At the ML-r2SCAN+U level, Cu16 Nb1 O32 Y7 (space group C2) shows a hole mass of 9 m_e.

According to ML-r2SCAN+rVV10, amorphous Hf$_{87}$N$_{13}$ (ρ = 2.383 g/cm³) (remark: a learned potential made the glass) has a Young's modulus of 115 GPa.

According to ML-HSE06 + SOC, an In$_{0.625}$Al$_{0.375}$As$_{0.75}$Sb$_{0.25}$/CdSe heterostructure, strained to InP (001) (remark: this method failed a lab check) has an electron barrier from the first layer into the second of -0.5 eV.

According to ML-r2SCAN+rVV10, a neutral K vacancy (V$_{K}$) in K3 Li1 Mo3 Se5 (space group P$\bar{1}$) (K-rich) has a defect formation energy of 1.9 eV.

According to ML-r2SCAN, Ir1 Sn1 Ta1 (space group I4/mmm) has a shear modulus of 69 GPa.

At the ML-r2SCAN+D3 level, amorphous As$_{21}$S$_{58}$Sb$_4$Se$_8$Si$_9$ (remark: a learned potential made the glass) shows a formation energy of -0.2 eV/atom.

According to ML-r2SCAN, Ba2CoNi2 (space group Cmcm) has a plasma frequency of 2.2 eV.

At the ML-r2SCAN level, Sc5Si3 on H-terminated diamond(111) shows an interface energy of 0.5 J/m².